Estimated by a model fitted to DFT

crystal, functional, work per unit area to separate the interface into two free surfaces [J m⁻²]
cubic Hg3S2Cl2(100) with a rock-salt sodium iodide (100) overlayer, ML-predicted r2SCAN+rVV10, 0.47